Crystal	Space group	Method	Result
film of monoclinic strontium metaniobate (011) on hexagonal molybdenum disulfide (0001)	-	ML-r²SCAN+rVV10	minimum atom–atom distance between film and substrate 2.85 Å
YOs2	P63/mmc	ML-r2SCAN	550 nm reflectance 61.8 %
ordered Mn₄AlSn₀.₅Ge₀.₅C₂	P-6m2	ML-r2SCAN	imaginary dielectric function ε2 (interband only) at 1.5 eV 27.2
BaBe2As2	P-3m1	ML-r²SCAN+rVV10 shifted to the HSE06 gap	n (E ∥ c, λ = 589 nm) 3.77
V6NbF12	R-3	ML-r2SCAN	bulk modulus 70 GPa
CH₆N₆O	P2₁/c	ML-r²SCAN+SOC	SOC-induced valence-band spin splitting 0.00 meV
YScRuSn	F-43m	ML-r²SCAN+rVV10	maximum local moment m_max 0.381 μ_B
Cr₂MgAg₂O₈	Amm2	ML-r2SCAN	Eg (r2SCAN, no SOC) 1.35 eV